Values estimated by a neural network for real and hypothetical materials (not simulated directly).

ML-r2SCAN meta-GGA run on SrMnNiO8 (space group P-1) (remark: without LO-TO splitting) finished: top zone-centre optical mode = 1102 cm⁻¹